Estimated by a model fitted to DFT

Task: estimate the estimated r2SCAN+rVV10 result for F-43m TaRuSb(110) on Cc Ga2Se3(010).
Answer: work per unit area to separate the interface into two free surfaces 1.68 J/m²

Task: estimate the estimated r2SCAN+rVV10 result for NaBr(110) with a Mn5Ge3(10-10) overlayer (remark: this method failed a lab check: work of separation).
Answer: work per unit area to separate the interface into two free surfaces 0.5 J/m²

Task: estimate the estimated r2SCAN+rVV10 result for CoSi2(111) with a Bi2Ru2O7(111) overlayer.
Answer: work per unit area to separate the interface into two free surfaces 3.12 J/m²

Task: estimate the estimated r2SCAN+rVV10 result for the interface between CuPd(110) and CoSi(110) (FeSi type) (remark: this method has passed no lab check, and failed one on pairs that react).
Answer: reversible work per unit area to separate the interface into two free surfaces 3.57 J/m²

Task: estimate the estimated r2SCAN+rVV10 result for LaCuO3(01-12) with a Mo2B(001) overlayer.
Answer: work per unit area to separate the interface into two free surfaces 6.87 J/m²

Task: estimate the estimated r2SCAN+rVV10 result for BaMgF4(010) with a Bi2OS2(001) overlayer.
Answer: work per unit area to separate the interface into two free surfaces 0.51 J/m²

Q: What does estimated r2SCAN+rVV10 give for YSi(010) with a HfRu(110) overlayer?
A: The work per unit area to separate the interface into two free surfaces is 2.3 J/m².

Task: estimate the estimated r2SCAN+rVV10 result for CaGeN2(001) with a PdTe(10-10) overlayer (remark: this method failed a lab check: work of separation).
Answer: work per unit area to separate the interface into two free surfaces 0.94 J/m²